These calculated values have been blurred a little, so none is exact

Compound & Symmetry & System & Method & Remark & Result \\
\hline
α-quartz SiO2 & P3221 & C on O's site next to Ga on Si's site & approximate DFT-HSE06 & C_O–Ga_Si can rearrange into a lower defect & (-/0) defect level above the top of the valence band 4.06 eV \\
monoclinic HfO2 & P21/c & Nb on Hf's site next to interstitial O & approximate DFT-HSE06 & - & complex binding energy (Nb_Hf (q = +1) + O_i (q = -2) -> (Nb_Hf-O_i) (q = -1), positive means attraction) 0.81 eV \\
4H-silicon carbide & - & Vac_C-Vac_C pair & approximate DFT-HSE06 & - & (+/2+) defect level above the top of the valence band 1.22 eV \\
zinc-blende ZnSe & F-43m & Al on Zn's site next to a vacancy of Zn & approximate DFT-HSE06 & the host may rearrange around Al_Zn–v_Zn(+1) & complex binding energy (Al_Zn (q = +1) + Vac_Zn (q = 0) -> (Al_Zn-Vac_Zn) (q = +1), positive means attraction) 0.25 eV \\